Predictions of a model fitted to DFT for materials that may not exist (not simulated directly).

[ML-r²SCAN with HSE06 band edges] Zr₃In in contact with GaP(110) (remark: this method failed a lab check): electron barrier = 1.06 eV